Neural-network predictions (not calculations).

At the ML-r2SCAN+rVV10 level, amorphous Si78Al22 oxynitride with 82% N (remark: a learned potential made the glass) shows a ΔEf of -1.43 eV atom⁻¹.
At the ML-r2SCAN+rVV10 level, Li4MoSe6 (I4/mcm) shows a directionally averaged lattice thermal conductivity κl at 300 K for a monoisotopic composition (Peierls–Boltzmann equation, r2SCAN) of 1.08 W/mK.
According to ML-r2SCANh, K2AgAlAs2 (Ibam) has a static dielectric constant κ of 12.0.
At the ML-r2SCAN+U level, Li2SrCoO4 (I-42m) shows a ΔHf of -1.99 eV atom⁻¹.
According to ML-r2SCAN+U+rVV10, YbNi2F8 (C2) has a ΔHf of -2.73 eV atom⁻¹.
At the ML-r2SCAN+rVV10 level, a dilute Sc solute in Sb (R-3m) shows a heat of solution with respect to the pure elemental solute of -0.68 eV.
At the ML-r2SCAN+rVV10 level, Al (001)/rock salt-structured KCl (001) (remark: this method failed a lab check) shows an interface separation energy of 0.22 J m⁻².
According to ML-HSE06 + spin-orbit coupling, ZnS0.9375Te0.0625/Si0.59375Ge0.3125Sn0.09375 on Ge(110) (remark: this method failed a lab check) has a VBM of ZnS0.9375Te0.0625 relative to Si0.59375Ge0.3125Sn0.09375 of -1.36 eV.
According to ML-r2SCAN meta-GGA, the (100) surface of MoNiPd (Pmmn) has a vacuum work function of 4.90 eV.
According to ML-r2SCAN+rVV10 with HSE06 band edges, P63/mmc Ti(0001) on P-3m1 Nd2O3(0001), fit 2 (remark: this method failed a lab check; 4f levels left out) has a ΦBn of 0.89 eV.
According to ML-r2SCAN meta-GGA, the (112) face of Fe3C (P4/mmm) has a vacuum work function of 4.53 eV.
At the ML-HSE06 hybrid DFT level, interstitial F in EuCuSeF (P4/nmm) (remark: further charges may be stable) shows a (−/0) defect level above the top of the valence band of 0.35 eV.
At the ML-r2SCAN+rVV10 level, melt-quenched amorphous silicon lanthanum oxynitride (Si0.78La0.22O0.756N0.756) (remark: a learned potential made the glass) shows an E-modulus of 125 GPa.
According to ML-HSE06 + spin-orbit coupling, the interface of Ge with InAlAs (In fraction 0.25) on a (001) InP substrate (remark: this method failed a lab check) has a CBM of In0.25Al0.75As relative to Ge of 0.58 eV.
At the ML-r2SCAN+rVV10 level, Co(0001) on SrF2(111) (fluorite structure) (remark: this method failed a lab check) shows an interface separation energy of 0.50 J m⁻².
At the ML-r2SCAN+rVV10 with HSE06 band edges level, the single-layer WS2/AuIn2 (111) interface (remark: this method failed a lab check) shows a ΦBn of 0.56 eV.
According to ML-r2SCAN with HSE06 band edges, Se vacancy in Ba2PdSe (R-3m) (in the growth that favours it most) (remark: further charges may be stable) has a formation energy with the Fermi level at midgap of -0.06 eV.
At the ML-r2SCAN meta-GGA level, a Hf3Si2 contact to AlGaSb2 (110) shows an interface energy of 1.00 J m⁻².
At the ML-r2SCAN meta-GGA level, the (010) face of CuZn6Ga2 (Immm) shows an adsorption energy E_ads of H at the r2SCAN level of 0.10 eV.
At the ML-r2SCAN meta-GGA level, AgPdCoO4 (Imma) (temp. 300 K) shows an isotopically pure lattice thermal conductivity of 9.6 W/mK.
At the ML-r2SCAN+rVV10 level, C17H13NO2 (P21) shows a mh* of 8.5 m0.
At the ML-r2SCAN meta-GGA level, YAu2InGa (P312) shows an ωp of 4.82 eV.
At the ML-r2SCAN+rVV10 level, melt-quenched amorphous Hf0.68Al0.18Ti0.14O1.91 (remark: a learned potential made the glass) shows an E-modulus of 149 GPa.
At the ML-r2SCAN meta-GGA level, a NiGa contact to BP (110) shows an interface energy of 1.64 J m⁻².